Estimated by a model fitted to DFT

When the Nb5Te4(110) [I4/m]/NbAs(001) [I41md] interface is calculated with estimated r2SCAN+rVV10, the ideal work of separation (W_sep) is 2.46 J m⁻².